| crystal | symmetry | system | method | remark | result |
|---|---|---|---|---|---|
| Ca2Mo3O8 | P63mc | - | ML-DFT-r2SCAN | - | predicted least direct gap 1.46 eV |
| CoSeO4·5H2O | P-1, #2 | - | ML-DFT-r2SCAN | - | zero point energy 183 meV/atom |
| Ba3Np2O4N3 | C2, #5 | temperature: 300 K | ML-DFT-r2SCAN | - | lattice thermal conductivity (c) 1.91 W/(m K) |
| AgP4Se4F | Cmce, #64 | - | ML-r²SCAN+rVV10 | - | predicted least direct gap with spin-orbit coupling 1.72 eV |
| CaMg2S3 | C2, #5 | - | ML-DFT-HSE06 | - | predicted least direct gap 4.06 eV |
| NaSr3SbO6 | R-3c | - | ML-DFT-r2SCAN | - | isochoric specific heat at 298 K 0.450 J/(g K) |
| Zn2HgS3 | I-4m2, #119 | - | ML-DFT-r2SCAN | - | cohesive energy with spin-orbit coupling 2.72 eV/atom |
| FeAlIrO6 | P-31c, #163 | - | ML-r²SCAN+U | - | lowest plasma frequency 0.44 eV |
| TiAs2 (titanium diarsenide) | P-31m, #162 | - | ML-DFT-r2SCAN | - | lowest plasma frequency 1.93 eV |
| Ca2OS | I-42d, #122 | point defect O_i, at the defect's most favorable μ limit | ML-r²SCAN with HSE06 band edges | further charges may be stable | formation energy with Fermi level at valence band top (charge -1) 3.94 eV |
| Sr2Ca3Be10Te15 | P-42_1c, #114 | - | ML-r²SCAN+rVV10 | - | elastic constant (C13) 25 GPa |
| Sr3Ca3Ce2Th4P12 | Cm, #8 | - | ML-r²SCAN+rVV10 | - | elastic constant (C12) 35 GPa |